# A fitted model's guesses for known or invented materials (not calculations)

ML-r²SCAN+rVV10 run on non-crystalline MoSiC (atomic ratio Mo:Si:C = 34:58:8, mass density 2.000 g cm⁻³) (remark: a learned potential made the glass) finished: formation energy = 0.17 eV/atom
ML-r²SCAN+rVV10 run on non-crystalline AsTeS (atomic ratio As:Te:S = 7:36:57) (remark: a learned potential made the glass) finished: formation energy = 0.10 eV/atom
ML-r²SCAN+rVV10 run on non-crystalline Zn18.6In16Zr7.6O57.8 (remark: a learned potential made the glass) finished: formation energy = -2.10 eV/atom
ML-r²SCAN+rVV10 run on non-crystalline Ti10.7Zr8.4Te7.4Nb5.8O67.6 (remark: a learned potential made the glass) finished: formation energy = -2.81 eV/atom
ML-r²SCAN+rVV10 run on non-crystalline Al24.3Si11.8Ba3.1O55.9N4.9 (remark: a learned potential made the glass) finished: formation energy = -2.98 eV/atom
ML-r2SCAN run on a-FeKSi (atomic ratio Fe:K:Si = 67:18:15) (remark: a learned potential made the glass) finished: formation energy = 0.11 eV/atom
ML-r²SCAN+rVV10 run on non-crystalline Zr21.4Al10.1Y6O53.1N9.4 (remark: a learned potential made the glass) finished: formation energy = -3.26 eV/atom
ML-r²SCAN+rVV10 run on non-crystalline TaTe (atomic ratio Ta:Te = 41:59) (remark: a learned potential made the glass) finished: formation energy = -0.24 eV/atom
ML-r²SCAN+rVV10 run on amorphous Mo95Zr5 oxide (remark: a learned potential made the glass) finished: formation energy = -2.29 eV/atom
ML-r²SCAN+rVV10 run on non-crystalline B24Y16O60 (remark: a learned potential made the glass) finished: formation energy = -3.15 eV/atom
ML-r2SCAN run on a-FeYCo (atomic ratio Fe:Y:Co = 77:14:9) (remark: a learned potential made the glass) finished: formation energy = 0.10 eV/atom
ML-r²SCAN+rVV10 run on amorphous Co55C38Ni7 (mass density 2.496 g cm⁻³) (remark: a learned potential made the glass) finished: formation energy = 0.45 eV/atom
ML-r²SCAN+rVV10 run on amorphous Ge77S12Se11 (remark: a learned potential made the glass) finished: formation energy = 0.06 eV/atom
ML-r2SCAN run on a-ZrTiSi (atomic ratio Zr:Ti:Si = 55:14:31) (remark: a learned potential made the glass) finished: formation energy = -0.48 eV/atom
ML-r2SCAN run on amorphous Fe74Zr7Sc12C7 (remark: a learned potential made the glass) finished: formation energy = 0.07 eV/atom
ML-r²SCAN+rVV10 run on non-crystalline Zr20.9Ba18.6O60.5 (remark: a learned potential made the glass) finished: formation energy = -3.47 eV/atom
ML-r²SCAN+rVV10 run on amorphous As84La16 oxynitride with 45% N (remark: a learned potential made the glass) finished: formation energy = -1.25 eV/atom
ML-r²SCAN+rVV10 run on amorphous Ta53Ti47 oxide (remark: a learned potential made the glass) finished: formation energy = -3.14 eV/atom
ML-r²SCAN+rVV10 run on non-crystalline Al16.3Sr15.1Zr7.8Ta1.6O59.2 (remark: a learned potential made the glass) finished: formation energy = -3.35 eV/atom
ML-r²SCAN+rVV10 run on amorphous Al87Y13 oxide (remark: a learned potential made the glass) finished: formation energy = -3.32 eV/atom
ML-r2SCAN run on a-FeCoP (atomic ratio Fe:Co:P = 53:18:29) (remark: a learned potential made the glass) finished: formation energy = -0.18 eV/atom
ML-r²SCAN+rVV10 run on non-crystalline Hf33Si2.1O54.5N10.4 (remark: a learned potential made the glass) finished: formation energy = -3.34 eV/atom
ML-r²SCAN+rVV10 run on non-crystalline Nb19.5Si10.5O69.9 (remark: a learned potential made the glass) finished: formation energy = -2.87 eV/atom
ML-r²SCAN+rVV10 run on non-crystalline TiGeTeSe (atomic ratio Ti:Ge:Te:Se = 12:53:29:6) (remark: a learned potential made the glass) finished: formation energy = -0.08 eV/atom